# Surrogate-model predictions for real and hypothetical materials

[ML-r²SCAN] ordered Sc₀.₅Al₀.₅N in Pmc2₁, no. 26: maximum longitudinal piezoelectric voltage coefficient = 199 mV m/N
[ML-r²SCAN] LiCu₂PS₄ in Pmn2₁, no. 31: predicted minimum vertical gap between the valence and conduction bands = 1.89 eV
[ML-HSE06] Hf₃ZrBSbO₁₁ in P2, no. 3: predicted minimum vertical gap between the valence and conduction bands = 4.48 eV
[ML-r2SCAN, against HSE06's band edges] Hf₂(CN₂)N₂ in P3̄m1, no. 164, Bi substitutional on Hf: depth of the defect's deepest level from the nearer band edge = 0.90 eV
[ML-r2SCAN with spin–orbit coupling] Hg2H2SrO4 in P43212: valence-band spin splitting = 9.76 meV
[ML-r2SCAN+U shifted to the HSE06 gap] RbU2O5F in P4/mmm: direct absorption onset at α = 10 μm⁻¹ = 4.99 eV
[ML-r²SCAN] intermetallic TiNiAl₂ in P4/mmm, no. 123: absorption cross section per unit volume of a small sphere in water from 700 to 1350 nm = 5.72 μm²/μm³
[ML-r²SCAN] intermetallic Y₃Mg₆Sc₅Al₈ in C2/m, no. 12: daylight transmission at 10 nm thickness = 24.5 %
[ML-r2SCAN+rVV10 and r2SCAN] barium arsenide (BaAs) in P6̄2m, no. 189: largest longitudinal piezoelectric stress constant = 0.07 C/m²
[ML-r2SCAN+rVV10] Ca₃SbAs in Pmmn, no. 59: elastic modulus (E) = 70 GPa
[ML-r²SCAN] intermetallic Ga₅PdIr₆ in Immm, no. 71: v_l = 4.70 km/s
[ML-r2SCAN shifted to the HSE06 gap] Mg₃Zn₃Po₂Te₂Se₈ in I4̄2d, no. 122: limiting efficiency of a 0.5-micrometre-thick solar cell based on the direct absorption spectrum = 24.0 %
[ML-r²SCAN] SnPt12 in Cm: stiffness coefficient c44 = 56.5 GPa
[ML-r²SCAN] nickel rhodium nitride (Ni₅RhN₆) in P3m1, no. 156: cohesive energy = 4.65 eV per atom
[ML-r²SCAN] Li₅SbO₅ in C2/m, no. 12: effective LO phonon energy ħω_LO = 76.7 meV
[ML-r2SCAN with spin–orbit coupling] rubidium thallium tantalum oxide (Rb₂TlTaO₄) in Imm2, no. 44: r2SCAN+SOC band gap = 3.95 eV
[ML-r²SCAN] intermetallic MgHoIr₂ in P4/mmm, no. 123: stiffness coefficient c13 = 109 GPa
[ML-r²SCAN] Al5Zn2Sb4Au8 in I-4: ρ × λ (worst axis) = 31.9 ×10⁻¹⁶ Ω m²
[ML-r2SCAN+rVV10] scandium bismuth nickel telluride (Sc₄BiNiTe₂) in P2/m, no. 10: imaginary dielectric function ε_2 (interband only) at 1.25 eV = 12.0
[ML-r²SCAN] intermetallic Mg₄PdPt in I422, no. 97: ρ × λ (worst axis) = 19.2 ×10⁻¹⁶ Ω m²
[ML-r²SCAN] Y₃RhPt₂Al₂Sn in Amm2, no. 38: daylight transmission at 10 nm thickness = 27.2 %
[ML-r²SCAN] intermetallic Hf₃Ag₁₂Cu in C2/m, no. 12: binding energy per atom relative to free atoms (SOC included) = 3.56 eV per atom
[ML-r²SCAN] intermetallic YbAl₉Co₅ in I4̄3m, no. 217: energy gain of the FM state over the most stable alternative spin configuration = 3 meV per magnetic atom
[ML-r2SCAN+U] CdW₂O(PO₄)₂ in Pnma, no. 62: net magnetic moment μ = 0.001 μB/atom